Estimated by a model fitted to DFT

* Fm-3m Co(110)/I4$_{1}$/a CaWO$_{4}$(112) junction: estimated r2SCAN+rVV10 (remark: this method failed a lab check: work of separation) ideal work of separation 0.99 J m⁻²
* P6$_{3}$/mcm Ti$_{5}$Si$_{3}$(10-10)/Pm-3m LaPd$_{3}$(111) junction: estimated r2SCAN+rVV10 ideal work of separation 3.13 J m⁻²
* R-3m PdCoO$_{2}$(01-12)/C2/c CaAl$_{4}$O$_{7}$(100) junction: estimated r2SCAN+rVV10 (remark: this method failed a lab check: work of separation) ideal work of separation 0.8 J m⁻²
* P-4m2 HgCdTe$_{2}$(100) [zincblende (110)]/P-42$_{1}$m BaS$_{3}$(001) junction: estimated r2SCAN+rVV10 ideal work of separation 0.37 J m⁻²
* I4/mcm Ta$_{2}$Ni(211)/I4$_{1}$/amd Mo$_{2}$N(101) junction: estimated r2SCAN+rVV10 ideal work of separation 5.81 J m⁻²
* Fm-3m Ir(100)/P2$_{1}$/c MoO$_{2}$(100) junction: estimated r2SCAN+rVV10 ideal work of separation 2.24 J m⁻²
* P-62m Pd$_{2}$Si(0001)/Fm-3m CaF$_{2}$(111) junction: estimated r2SCAN+rVV10 (remark: this method failed a lab check: work of separation) ideal work of separation 0.52 J m⁻²
* P6$_{3}$/mmc Ru(10-10)/Pmna PdP$_{2}$O$_{6}$(010) junction: estimated r2SCAN+rVV10 (remark: this method failed a lab check: work of separation) ideal work of separation 1.25 J m⁻²
* orthorhombic CrB(021)/rhombohedral LiCoO2(0001): estimated r2SCAN+rVV10 (remark: this method failed a lab check: work of separation) ideal work of separation 1.08 J m⁻²
* Cmcm HfTe5(010) on Fm-3m Al(100): estimated r2SCAN+rVV10 ideal work of separation 0.45 J m⁻²
* P6$_{3}$/mmc TaS$_{2}$(0001)/I4/mmm VNi$_{3}$(001) junction: estimated r2SCAN+rVV10 ideal work of separation 2.48 J m⁻²
* Pm-3m TaIr3(100) on Pm-3m MgPd(100): estimated r2SCAN+rVV10 ideal work of separation 4.36 J m⁻²